Estimated by a model fitted to DFT

| compound | space group | system | theory | remark | result |
|---|---|---|---|---|---|
| C | Fd-3m | vacancy of C next to interstitial vanadium (V, which isn't a vacancy) | ML-HSE06 hybrid DFT | shallow levels aren't counted | trap depth E_c − E_t (2+/+) 4.93 eV |
| monoclinic HfO2 | - | Al-on-Hf substitution immediately neighbouring a single As atom replacing O | ML-predicted HSE06 | shallow levels aren't counted | charge transition level (0/-2) below the conduction band minimum 2.78 eV |
| silicon | - | nearest-neighbour configuration of the Ni interstitial and the Si monovacancy | ML-HSE06 | shallow levels aren't counted | depth of the 0/-1 level below the CBM 0.57 eV |
| 4H-SiC | P63mc | single Si vacancy directly beside one P atom in place of a host C atom | estimated HSE06 | shallow levels aren't counted | transition level below conduction band (0/-1) 1.4 eV |
| alpha-Al2O3 | R-3c | interstitial Cu next to interstitial Fe | ML-predicted HSE06 | shallow levels aren't counted | +1/-1 thermodynamic level below the CBM 1.05 eV |